According to ML-r2SCAN, UYFe4B4 in Cmm2 has a magnetic energy difference ΔE = E_other − EFM (lowest-energy other order) of -23 meV per magnetic atom.

According to ML-r²SCAN+rVV10, tetragonal V3Co3Cu3SeS2 in No. 82 has a formation energy E_f calculated with spin–orbit coupling (SOC) of -0.30 eV atom⁻¹.

According to ML-r2SCAN, IrPd2Zn8 in Immm has an estimated E_gap with SO coupling of 0.00 eV.

At the ML-r²SCAN shifted to the HSE06 gap level, LiAgPuS3 in P21/m shows a RI (long-wavelength limit) of 2.98.

According to ML-r2SCAN, orthorhombic Sc2NiAlO8 in No. 65 has a Pugh's ratio B/G of 2.07.

According to ML-r2SCAN, orthorhombic Sc3AlC4 in No. 71 has a position of the lowest plasmon resonance of 15.5 eV.

At the ML-DD-r²SCANH with spin-orbit coupling level, rhombohedral Na3Ag3W2O6F6 in No. 148 shows a DD-r²SCANH Eg(min. direct) − Eg(fundamental) of 0.100 eV.

According to ML-r2SCAN, SbO(NbO4) in Pmma has an IR intensity summed over all modes of 11135 km/mol.

According to ML-r²SCAN+rVV10, tetragonal Rb2Pd in No. 140 has a magnetic moment per atom of 0.000 μB/atom.

According to ML-r2SCAN, triclinic C7H8BBrO3 in No. 2 has an elastic constant C12 of 9 GPa.

At the ML-r2SCAN level, tetragonal CaNiAs2 in No. 129 shows an elastic constant C66 of 35.7 GPa.

At the ML-r²SCAN+rVV10 level, triclinic LaZnGa6Cu3Te13 in No. 2 shows a maximum phonon gap of 10 cm⁻¹.

At the ML-r2SCAN level, tetragonal VCr4Pt4 in No. 139 shows a magnon band width of 454 meV.

According to ML-r2SCAN, orthorhombic Pd8GaSi2 in No. 71 has an interband part of Im ε(ω) at a photon energy of 1.25 eV of 29.4.

At the ML-r2SCAN level, rhombohedral Pd2AgGe4 in No. 166 shows a dip reflectance of 59.7 %.

At the ML-r2SCAN level, tetragonal NbO3Si in No. 123 shows an average volume per atom of 11.8 Å³/atom.

According to ML-r2SCAN, hexagonal Ta5BSb3 in No. 193 has an elastic constant C44 of 84.8 GPa.

At the ML-r2SCAN level, trigonal MgAlNbWN4 in No. 156 shows a gap to the next-higher conduction band of 0.77 eV.

According to ML-r²SCAN+rVV10 with HSE06 band edges, the c-BN(110)/strontium manganite (100) heterointerface has a conduction-band offset (BN minus SrMnO3) of 4.04 eV.

At the ML-r²SCAN+U level, CrMgO(BO3) in P1 (at 300 K) shows a lattice thermal conductivity (kL) of 15.6 W/m-K.

According to ML-r2SCAN, TlBiF6 in R-3 has an elastic constant C13 of 12 GPa.

According to ML-r²SCAN+rVV10, tetragonal HgMg2Te3 in No. 142 has a maximum phonon gap of 54 cm⁻¹.

According to ML-r²SCAN shifted to the HSE06 gap, hexagonal LuTc3O12 in No. 176 has a birefringence in the long-wavelength limit of 0.0149.

According to ML-r²SCAN shifted to the HSE06 gap, tetragonal SnGeSi2 in No. 122 has a birefringence in the long-wavelength limit of 0.0097.